Machine-learning estimates for materials that may not exist (not first-principles results).

Task: estimate the ML-r2SCAN, quasi-harmonic to first order result for ZnAgSr in C2/m.
Answer: mean linear thermal expansion at 300 K by r2SCAN 20 10⁻⁶/K

Q: What does ML-r2SCAN, quasi-harmonic to first order give for Ni₃Pt in I4/mmm?
A: The mean linear thermal expansion at 300 K by r2SCAN is 11 10⁻⁶/K.

Task: estimate the ML-r2SCAN meta-GGA result for Ga₂Ru₂CaC in P4/mmm.
Answer: mean linear thermal expansion at 300 K 9 ppm/K

Q: What does ML-r2SCAN, quasi-harmonic to first order give for Pd₈Si in I4/mmm?
A: The mean linear thermal expansion at 300 K by r2SCAN is 13 10⁻⁶/K.

Task: estimate the ML-r2SCAN meta-GGA result for AlGaIr3W in Pc.
Answer: mean linear thermal expansion at 300 K 7 ppm/K

Task: estimate the ML-r2SCAN meta-GGA result for Ga₂V₅C₄ in Cmce.
Answer: mean linear thermal expansion at 300 K 7 ppm/K

Q: What does ML-r2SCAN+rVV10, quasi-harmonic to first order give for Zn₂MgSe₃ in Pm?
A: The mean linear thermal expansion at 300 K by r2SCAN is 6 10⁻⁶/K.

Q: What does ML-r2SCAN, quasi-harmonic to first order give for U9V6Fe3TeO6 in P-4?
A: The mean linear thermal expansion at 300 K by r2SCAN is 9 10⁻⁶/K.

Q: What does ML-r2SCAN, quasi-harmonic to first order give for MnCr₂V in Immm?
A: The mean linear thermal expansion at 300 K by r2SCAN is 12 10⁻⁶/K.

Q: What does ML-r2SCAN, quasi-harmonic to first order give for NiZnP₂O₇ in P2₁/c?
A: The mean linear thermal expansion at 300 K by r2SCAN is 8 10⁻⁶/K.

Task: estimate the ML-r2SCAN, quasi-harmonic to first order result for Re₂SiO₆ in P3̄1m.
Answer: mean linear thermal expansion at 300 K by r2SCAN 4 10⁻⁶/K

Task: estimate the ML-r2SCAN meta-GGA result for NiBa₂Ge₂O₇ in P1̄.
Answer: mean linear thermal expansion at 300 K 10 ppm/K